## Zr3Ni4Sb2P2 (I-42m)
ML-r2SCAN results
predicted volume deformation potential of the minimum direct band gap: -0.13 eV